Neural-network predictions for real and hypothetical materials (not simulated directly)

| Crystal | Theory | Remark | Result |
|---|---|---|---|
| platinum disulfide monolayer on a niobium disulfide electrode | ML-r2SCAN+rVV10 | - | unrelaxed work of adhesion 0.29 J m⁻² |
| β-Al₀.₂₅In₀.₂₅Ga₁.₅O₃/β-Al₁.₂₅In₀.₅Ga₀.₂₅O₃ heterojunction, (−201) orientation, at the in-plane lattice constant of β-AlGaO₃ | an ML model of a dielectric-dependent hybrid + spin-orbit coupling | this method failed a lab check | conduction band offset of β-Al₁.₂₅In₀.₅Ga₀.₂₅O₃ with respect to β-Al₀.₂₅In₀.₂₅Ga₁.₅O₃ 0.48 eV |